In place of calculations or measurements, all entries below give a machine-learned model's estimate of what the named method would yield. Some random noise has been added.

The ML-estimated r2SCAN meta-GGA data give the relaxed separation work for Rh(001) on CaF2(111) with Cr at a dose of 5.9e14 cm^-2 between them (remark: not checked against measurements) as 1.0 J m⁻².
Result for the TiAl(101)-on-Ti-terminated Ti2SnC(0001) interface carrying an amount of Ti equivalent to 0.95 ML (remark: this method has passed no lab check, and failed one on pairs that react), ML-estimated r²SCAN+rVV10 level, relaxed work of adhesion: 4.3 J m⁻².
If you need the work of separation (relaxed separated slabs minus the joined interface, per unit area, with the impurity on its preferred side) for an overlayer of Ga(010) on BeO(11-20) with a sheet density of 5.9e14 O atoms per cm² at the buried interface (remark: not checked against measurements), ML-estimated r2SCAN meta-GGA gives about 1.11 J m⁻².
The ML-estimated r2SCAN meta-GGA functional places the relaxed adhesion energy (work per area to split the interface, minimized over which surface keeps the impurity) for the Au(111)-on-TiSi(001) interface carrying a sheet density of 4.2e14 H atoms per cm² (remark: not checked against measurements) at 1.68 J m⁻².
Q: What is the ML-estimated r2SCAN meta-GGA separation energy per unit area (after relaxation, impurity kept on the side that minimizes the energy) for a film of Co(0001) on Al-terminated LiAlO2(101) with Zr at 13.2 atoms per nm² at the interface (remark: not checked against measurements)? A: 2.27 J m⁻².
